Properties predicted by machine learning for known or invented materials (not first-principles results):

According to ML-DFT (r2SCAN), cubic IrAu4Sc (F-43m) has a spin polarisation of current of 9 %. At the ML-DFT (r2SCAN) level, V3Ga2Rh (P4/mmm) shows a spin polarisation of current of -1 %.